{"formula": "junction between LaScO3 and La0.5Y0.5Al0.5Lu0.5O3 on LaAlO3(001)", "xc": "an ML model of a dielectric-dependent hybrid+SOC", "remark": "this method failed a lab check", "valence-band edge of LaScO3 above that of La0.5Y0.5Al0.5Lu0.5O3 [eV]": -0.11}
{"formula": "junction between β-(InxGa1−x)2O3 (x = 0.125) and β-(AlxGa1−x)2O3 (x = 0.375) on β-AlGaO3(−201)", "xc": "an ML model of a dielectric-dependent hybrid+SOC", "remark": "this method failed a lab check", "valence-band edge of β-In0.25Ga1.75O3 above that of β-Al0.75Ga1.25O3 [eV]": 0.33}
{"formula": "junction between BaHfxTi1−xO3 (x = 0.75) and Ba0.5Pb0.5Hf0.75Sn0.25O3 on LaInO3(001)", "xc": "an ML model of a dielectric-dependent hybrid+SOC", "remark": "this method failed a lab check", "valence-band edge of BaHf0.75Ti0.25O3 above that of Ba0.5Pb0.5Hf0.75Sn0.25O3 [eV]": -0.44}
{"formula": "junction between SrxCa1−xSnO3 (x = 0.5) and LaxY1−xScO3 (x = 0.5) on BiAl0.75Ga0.25O3(001)", "xc": "an ML model of a dielectric-dependent hybrid+SOC", "remark": "this method failed a lab check", "valence-band edge of Sr0.5Ca0.5SnO3 above that of La0.5Y0.5ScO3 [eV]": -0.92}
{"formula": "junction between PbZrxTi1−xO3 (x = 0.25) and La0.5Bi0.5Al0.25Lu0.75O3 on KNbO3(001)", "xc": "an ML model of a dielectric-dependent hybrid+SOC", "remark": "this method failed a lab check", "valence-band edge of PbZr0.25Ti0.75O3 above that of La0.5Bi0.5Al0.25Lu0.75O3 [eV]": -0.08}
{"formula": "junction between β-(AlxGa1−x)2O3 (x = 0.625) and β-(AlxGa1−x)2O3 (x = 0.75) on β-In0.25Ga1.75O3(010)", "xc": "an ML model of a dielectric-dependent hybrid+SOC", "remark": "this method failed a lab check", "valence-band edge of β-Al1.25Ga0.75O3 above that of β-Al1.5Ga0.5O3 [eV]": 0.08}
{"formula": "junction between NaNbO3 and KTaxNb1−xO3 (x = 0.25) on KNbO3(001)", "xc": "an ML model of a dielectric-dependent hybrid+SOC", "remark": "this method failed a lab check", "valence-band edge of NaNbO3 above that of KTa0.25Nb0.75O3 [eV]": 0.07}
{"formula": "junction between BaHfxTi1−xO3 (x = 0.25) and KxAg1−xTaO3 (x = 0.5) on K0.5Na0.5NbO3(001)", "xc": "an ML model of a dielectric-dependent hybrid+SOC", "remark": "this method failed a lab check", "valence-band edge of BaHf0.25Ti0.75O3 above that of K0.5Ag0.5TaO3 [eV]": -0.14}
{"formula": "junction between SrTixGe1−xO3 (x = 0.75) and CaSnO3 on SrZr0.5Ti0.5O3(001)", "xc": "an ML model of a dielectric-dependent hybrid+SOC", "remark": "this method failed a lab check", "valence-band edge of SrTi0.75Ge0.25O3 above that of CaSnO3 [eV]": 1.04}
{"formula": "junction between SrxPb1−xTiO3 (x = 0.5) and BiGaO3 on K0.5Na0.5TaO3(001)", "xc": "an ML model of a dielectric-dependent hybrid+SOC", "remark": "this method failed a lab check", "valence-band edge of Sr0.5Pb0.5TiO3 above that of BiGaO3 [eV]": 0.11}
{"formula": "PbHfO3/Ba0.5Sr0.5Sn0.75Ge0.25O3 on KTaO3(001)", "xc": "an ML model of a dielectric-dependent hybrid+SOC", "remark": "this method failed a lab check", "valence-band edge of PbHfO3 above that of Ba0.5Sr0.5Sn0.75Ge0.25O3 [eV]": 1.18}
{"formula": "NaNbO3/Ba0.5Ca0.5Sn0.75Ti0.25O3 on NdGaO3(001)", "xc": "an ML model of a dielectric-dependent hybrid+SOC", "remark": "this method failed a lab check", "valence-band edge of NaNbO3 above that of Ba0.5Ca0.5Sn0.75Ti0.25O3 [eV]": 0.29}
{"formula": "junction between KTaO3 and Sr0.5Pb0.5Zr0.25Sn0.75O3 on CsNbO3(001)", "xc": "an ML model of a dielectric-dependent hybrid+SOC", "remark": "this method failed a lab check", "valence-band edge of KTaO3 above that of Sr0.5Pb0.5Zr0.25Sn0.75O3 [eV]": -0.68}
{"formula": "junction between PbHfO3 and BaxCa1−xHfO3 (x = 0.5) on SrTiO3(001)", "xc": "an ML model of a dielectric-dependent hybrid+SOC", "remark": "this method failed a lab check", "valence-band edge of PbHfO3 above that of Ba0.5Ca0.5HfO3 [eV]": 1.23}
{"formula": "β-AlIn0.25Ga0.75O3/β-Al0.5In0.25Ga1.25O3 on β-Al0.5In0.5GaO3(001)", "xc": "an ML model of a dielectric-dependent hybrid+SOC", "remark": "this method failed a lab check", "valence-band edge of β-AlIn0.25Ga0.75O3 above that of β-Al0.5In0.25Ga1.25O3 [eV]": -0.19}
{"formula": "β-In0.25Ga1.75O3/β-Al0.75In0.5Ga0.75O3 on β-Al1.25Ga0.75O3(−201)", "xc": "an ML model of a dielectric-dependent hybrid+SOC", "remark": "this method failed a lab check", "valence-band edge of β-In0.25Ga1.75O3 above that of β-Al0.75In0.5Ga0.75O3 [eV]": -0.17}
{"formula": "junction between β-AlGaO3 and β-(AlxGa1−x)2O3 (x = 0.375) on β-Al1.5In0.25Ga0.25O3(001)", "xc": "an ML model of a dielectric-dependent hybrid+SOC", "remark": "this method failed a lab check", "valence-band edge of β-AlGaO3 above that of β-Al0.75Ga1.25O3 [eV]": -0.06}
{"formula": "junction between β-AlxIn1−xGaO3 (x = 0.5) and β-Al0.5In0.25Ga1.25O3 on β-Al0.75Ga1.25O3(001)", "xc": "an ML model of a dielectric-dependent hybrid+SOC", "remark": "this method failed a lab check", "valence-band edge of β-Al0.5In0.5GaO3 above that of β-Al0.5In0.25Ga1.25O3 [eV]": 0.19}
{"formula": "junction between PbTiO3 and AgNbO3 on Sr0.5Pb0.5Sn0.75Ti0.25O3(001)", "xc": "an ML model of a dielectric-dependent hybrid+SOC", "remark": "this method failed a lab check", "valence-band edge of PbTiO3 above that of AgNbO3 [eV]": 0.25}
{"formula": "junction between β-(InxGa1−x)2O3 (x = 0.125) and β-(AlxGa1−x)2O3 (x = 0.625) on β-Ga2O3(001)", "xc": "an ML model of a dielectric-dependent hybrid+SOC", "remark": "this method failed a lab check", "valence-band edge of β-In0.25Ga1.75O3 above that of β-Al1.25Ga0.75O3 [eV]": 0.19}
{"formula": "Sr0.5Ca0.5ZrO3/K0.5Na0.5Ta0.5Sb0.5O3 on Ba0.5Ca0.5Zr0.5Hf0.5O3(001)", "xc": "an ML model of a dielectric-dependent hybrid+SOC", "remark": "this method failed a lab check", "valence-band edge of Sr0.5Ca0.5ZrO3 above that of K0.5Na0.5Ta0.5Sb0.5O3 [eV]": -0.16}
{"formula": "junction between β-Al0.5In0.25Ga1.25O3 and β-(AlxGa1−x)2O3 (x = 0.375) on β-Al0.5Ga1.5O3(010)", "xc": "an ML model of a dielectric-dependent hybrid+SOC", "remark": "this method failed a lab check", "valence-band edge of β-Al0.5In0.25Ga1.25O3 above that of β-Al0.75Ga1.25O3 [eV]": 0.10}
{"formula": "KNbO3/KNb0.75Sb0.25O3 on K0.5Na0.5Ta0.75Nb0.25O3(001)", "xc": "an ML model of a dielectric-dependent hybrid+SOC", "remark": "this method failed a lab check", "valence-band edge of KNbO3 above that of KNb0.75Sb0.25O3 [eV]": 0.24}
{"formula": "junction between Y0.5Bi0.5Al0.25In0.75O3 and PbHfxGe1−xO3 (x = 0.25) on Ba0.5Sr0.5TiO3(001)", "xc": "an ML model of a dielectric-dependent hybrid+SOC", "remark": "this method failed a lab check", "valence-band edge of Y0.5Bi0.5Al0.25In0.75O3 above that of PbHf0.25Ge0.75O3 [eV]": 0.15}
{"formula": "PbZrO3/BiGaO3 on CaZr0.5Ge0.5O3(001)", "xc": "an ML model of a dielectric-dependent hybrid+SOC", "remark": "this method failed a lab check", "valence-band edge of PbZrO3 above that of BiGaO3 [eV]": 0.03}
{"formula": "junction between PbZrxSn1−xO3 (x = 0.75) and LaScO3 on LaInO3(001)", "xc": "an ML model of a dielectric-dependent hybrid+SOC", "remark": "this method failed a lab check", "valence-band edge of PbZr0.75Sn0.25O3 above that of LaScO3 [eV]": 0.66}
{"formula": "junction between BiScO3 and Sr0.5Ca0.5Zr0.5Hf0.5O3 on BaHf0.75Ti0.25O3(001)", "xc": "an ML model of a dielectric-dependent hybrid+SOC", "remark": "this method failed a lab check", "valence-band edge of BiScO3 above that of Sr0.5Ca0.5Zr0.5Hf0.5O3 [eV]": 1.16}
{"formula": "junction between β-(AlxGa1−x)2O3 (x = 0.125) and β-Al1.25In0.25Ga0.5O3 on β-Al1.25Ga0.75O3(−201)", "xc": "an ML model of a dielectric-dependent hybrid+SOC", "remark": "this method failed a lab check", "valence-band edge of β-Al0.25Ga1.75O3 above that of β-Al1.25In0.25Ga0.5O3 [eV]": 0.03}
{"formula": "junction between β-(InxGa1−x)2O3 (x = 0.125) and β-AlGaO3 on β-Al0.25In0.25Ga1.5O3(−201)", "xc": "an ML model of a dielectric-dependent hybrid+SOC", "remark": "this method failed a lab check", "valence-band edge of β-In0.25Ga1.75O3 above that of β-AlGaO3 [eV]": 0.24}
{"formula": "junction between PbHfO3 and KTaO3 on LaAl0.5In0.5O3(001)", "xc": "an ML model of a dielectric-dependent hybrid+SOC", "remark": "this method failed a lab check", "valence-band edge of PbHfO3 above that of KTaO3 [eV]": 0.98}
{"formula": "junction between CaSnxGe1−xO3 (x = 0.5) and LaGaxIn1−xO3 (x = 0.75) on SrTiO3(001)", "xc": "an ML model of a dielectric-dependent hybrid+SOC", "remark": "this method failed a lab check", "valence-band edge of CaSn0.5Ge0.5O3 above that of LaGa0.75In0.25O3 [eV]": -0.55}
{"formula": "junction between KTaxSb1−xO3 (x = 0.75) and Sr0.5Pb0.5Sn0.5Ti0.5O3 on Ba0.5Pb0.5SnO3(001)", "xc": "an ML model of a dielectric-dependent hybrid+SOC", "remark": "this method failed a lab check", "valence-band edge of KTa0.75Sb0.25O3 above that of Sr0.5Pb0.5Sn0.5Ti0.5O3 [eV]": -0.81}